Estimates, from a fitted model

Columns: ML-estimated forbidden gap [eV]; ML-estimated bulk modulus [GPa]
silver copper titanium selenide AgCu3TiSe4 | 1.31 55
Ba0.2GdOPSr0.8 | 1.76 74
KSmGe0.6Si0.4Se4 | 2.30 25.1
Rb3Fe2B3S8 | 2.01 25.6